## Sc6CdGaC2 (Fm-3m)
ML-r2SCAN results
bulk elastic modulus: 98 GPa

## monoclinic Ti4OS8Cl6 (#15)
ML-r2SCAN results
bulk elastic modulus: 16 GPa